| crystal | theory | remark | hole barrier from the first layer into the second layer [eV] |
|---|---|---|---|
| interface of In$_{0.0625}$Ga$_{0.9375}$As$_{0.5625}$Sb$_{0.4375}$ with In$_{0.0625}$Al$_{0.5625}$Ga$_{0.375}$As$_{0.4375}$Sb$_{0.5625}$ on InP(001) | ML-HSE06+SOC | this method failed a lab check | 0.14 |
| In0.5625Al0.125Ga0.3125P/AlP0.375Sb0.625 on GaP0.8125Sb0.1875(110) | ML-HSE06+SOC | this method failed a lab check | -0.80 |